# Neural-network predictions (not simulated directly)

Calculations on Zn₃FeInO₆ (R3m) with ML-r²SCAN yield an electron effective mass of 0.8 m_e.